{"compound": "Al2CGe2RbSn5", "space_group": "I4/mmm", "method": "ML-r²SCAN", "E_coh per atom [eV/atom]": 3.60}
{"compound": "Y2NiPdIn6", "space_group": "Immm", "method": "ML-r²SCAN", "E_coh per atom [eV/atom]": 3.64}
{"compound": "AgCaFSe", "space_group": "P4/nmm", "method": "ML-r²SCAN", "E_coh per atom [eV/atom]": 4.31}
{"compound": "Zn12GaAl3Sb8Te10", "space_group": "P1", "method": "ML-r²SCAN", "E_coh per atom [eV/atom]": 2.58}
{"compound": "Cs2Sb2Si", "space_group": "Ibam", "method": "ML-r2SCAN+rVV10", "E_coh per atom [eV/atom]": 2.85}
{"compound": "Cd3FeO14Ta3Ti", "space_group": "R-3m", "method": "ML-r2SCAN+rVV10", "E_coh per atom [eV/atom]": 6.11}
{"compound": "Mg5SeSn4", "space_group": "P4/mmm", "method": "ML-r²SCAN", "E_coh per atom [eV/atom]": 2.71}
{"compound": "La2Ni2PdY4Zn", "space_group": "Cmcm", "method": "ML-r²SCAN", "E_coh per atom [eV/atom]": 4.28}
{"compound": "Al3Ge2Ni5", "space_group": "Cmcm", "method": "ML-r²SCAN", "E_coh per atom [eV/atom]": 4.63}
{"compound": "Li2Ni6Sb5", "space_group": "C2/m", "method": "ML-r²SCAN", "E_coh per atom [eV/atom]": 3.60}
{"compound": "Br4CdLiNa", "space_group": "Imma", "method": "ML-r2SCAN+rVV10", "E_coh per atom [eV/atom]": 2.82}
{"compound": "Ag2O6WZr", "space_group": "Fm-3m", "method": "ML-r²SCAN", "E_coh per atom [eV/atom]": 5.73}
{"compound": "Se6W7", "space_group": "R-3m", "method": "ML-r²SCAN", "E_coh per atom [eV/atom]": 5.68}
{"compound": "Y3Al4Si3Ir8", "space_group": "Cmc21", "method": "ML-r²SCAN", "E_coh per atom [eV/atom]": 6.46}
{"compound": "BaAg2SnSe4", "space_group": "C2", "method": "ML-r²SCAN", "E_coh per atom [eV/atom]": 3.50}
{"compound": "Li5InS4", "space_group": "P21/m", "method": "ML-r²SCAN", "E_coh per atom [eV/atom]": 3.53}
{"compound": "NbO4Y", "space_group": "P-1", "method": "ML-r²SCAN", "E_coh per atom [eV/atom]": 7.07}
{"compound": "La6Mg23Se", "space_group": "Fm-3m", "method": "ML-r2SCAN+rVV10", "E_coh per atom [eV/atom]": 2.63}
{"compound": "LaNi2Al", "space_group": "Pmmn", "method": "ML-r²SCAN", "E_coh per atom [eV/atom]": 4.70}
{"compound": "Ag5Au3Ca5Ir", "space_group": "Cmmm", "method": "ML-r²SCAN", "E_coh per atom [eV/atom]": 3.44}
{"compound": "LiMn4Se8", "space_group": "F-43m", "method": "ML-r²SCAN", "E_coh per atom [eV/atom]": 3.44}
{"compound": "CaScSe2", "space_group": "P4/nmm", "method": "ML-r²SCAN", "E_coh per atom [eV/atom]": 4.81}
{"compound": "HfNbCr", "space_group": "I-43m", "method": "ML-r²SCAN", "E_coh per atom [eV/atom]": 5.31}
{"compound": "ThNiY2", "space_group": "Cmcm", "method": "ML-r²SCAN", "E_coh per atom [eV/atom]": 4.90}
{"compound": "BaNi5O8", "space_group": "F-43m", "method": "ML-r²SCAN", "E_coh per atom [eV/atom]": 4.81}
{"compound": "Al4C4Hf", "space_group": "P-3m1", "method": "ML-r²SCAN", "E_coh per atom [eV/atom]": 6.06}
{"compound": "Au2CoTi3", "space_group": "P21/m", "method": "ML-r²SCAN", "E_coh per atom [eV/atom]": 4.65}
{"compound": "Al3Mg6Pd", "space_group": "P21/m", "method": "ML-r²SCAN", "E_coh per atom [eV/atom]": 2.65}
{"compound": "SrAgSi", "space_group": "I-4m2", "method": "ML-r²SCAN", "E_coh per atom [eV/atom]": 3.42}
{"compound": "Nb8Si11As5", "space_group": "Amm2", "method": "ML-r²SCAN", "E_coh per atom [eV/atom]": 5.42}
{"compound": "ordered In0.5Ga1.5Ru", "space_group": "Cmmm", "method": "ML-r²SCAN", "E_coh per atom [eV/atom]": 4.08}
{"compound": "Ga16Rh7Ti6", "space_group": "Fm-3m", "method": "ML-r²SCAN", "E_coh per atom [eV/atom]": 4.44}